ML-HSE06 gives a (20-1)-oriented B2O6PaRb surface in C2/c (from the bulk band edges) an ionization potential of 7.6 eV.